Calculated results with some random noise added

crystal  system  method  remark  (−/3−) level relative to the valence band maximum [eV]
GaP  point defect V_P  approximate HSE06  v_P(-3) can rearrange into a lower defect; v_P can rearrange into a lower defect; a lower state of v_P(-3) may be missing  2.31